Machine-learning estimates, not calculations

ML-HSE06 gives the first-neighbour pair formed by a single Ge atom replacing Ga and a single Mg atom replacing Ga in cubic GaAs a charge-neutral pair binding energy of 1.64 eV. ML-predicted HSE06 predicts that S on O's site next to interstitial Cu in orthorhombic Si2N2O has a neutral complex dissociation energy of 0.71 eV. ML-HSE06 predicts that the Ta_Ti-H_i pair in rutile TiO2 has a pair binding energy at total charge 0 of 0.05 eV. ML-HSE06 predicts that a nearest-neighbor pair of a Be atom at an interstitial site and an Ag_Zn substitution in wurtzite ZnO has a pair binding energy (Ag_Zn(0) + Be_i(+2) → Ag_Zn–Be_i(+2)) of 0.6 eV. ML-HSE06 gives a nearest-neighbor pair of interstitial N and Ge in place of one Zr atom in monoclinic ZrO2 (P21/c) a binding energy (positive if they attract) (Ge_Zr(0) + N_i(-1) → Ge_Zr–N_i(-1)) of 0.8 eV. ML-estimated HSE06 predicts that an O interstitial beside a Cu_i interstitial in α-Ge has an equilibrium binding energy at the valence band's top of 0.25 eV. surrogate HSE06 gives Ga occupying one Se site paired with a single Li atom replacing Zn at nearest-neighbour distance in zinc-blende ZnSe an energy released by the reaction Ga_Se(+1) + Li_Zn(-1) → Ga_Se–Li_Zn(0) of 0.71 eV. ML-predicted HSE06 predicts that interstitial Li next to interstitial vanadium (V, which isn't a vacancy) in 4H-SiC (P63mc) has an E_bind for neutral pair from neutral constituents (> 0 is attractive) of 1.64 eV. surrogate HSE06 predicts that interstitial H with B on the Hf sublattice as its nearest neighbour in monoclinic HfO2 has a complex binding energy with E_F at the host's own trapped hole's level of 0.65 eV. surrogate HSE06 gives an empty Al lattice site paired with Te on the N sublattice at nearest-neighbour distance in 2H-AlN a binding energy of the complex formed via Te_N(+1) + v_Al(+1) → Te_N–v_Al(+2) of 5.34 eV. ML-HSE06 gives Cu at a B site next to Ga substituting for B in h-BN an energy gain upon Cu_B(-1) + Ga_B(0) → Cu_B–Ga_B(-1) of 0.31 eV. ML-predicted HSE06 gives Be replacing a Si atom paired with an O atom at an interstitial site in silicon a Fermi-level-dependent binding energy at mid-gap of 0.17 eV.